Machine-learning estimates, not calculations

crystal	functional	remark	work of interfacial separation [J/m2]
Ba3In2O6 (001) with a Ta (100) overlayer	ML-predicted r2SCAN+rVV10	this method failed a lab check: work of separation	2.3
Cmmm Nb5B6(010) on P63/mmc Ru(0001)	ML-predicted r2SCAN+rVV10	-	5.1
P-3m1 Ti2O(10-10) on Pnma Sn2S3(001)	ML-predicted r2SCAN+rVV10	this method failed a lab check: work of separation	3.6
P4/mbm V3B2(100) on Pmmn Cu3Sn(100)	ML-predicted r2SCAN+rVV10	-	3.2